According to ML-r2SCAN, Ca<sub>3</sub>Y<sub>13</sub>Mn<sub>4</sub>Fe<sub>8</sub> in P4/m, tetragonal has a shear modulus μ of 24.5 GPa.
At the ML-r²SCAN+U level, VWO<sub>2</sub> in Pc, monoclinic shows a shear modulus μ of 77 GPa.
According to ML-PBEsol, Nb<sub>3</sub>Si<sub>2</sub>Ni<sub>27</sub>B<sub>12</sub> in Fm-3m, cubic has a shear modulus μ of 110 GPa.
At the ML-r2SCAN level, MgSc2S3 in P-3m1 shows a shear modulus μ of 56 GPa.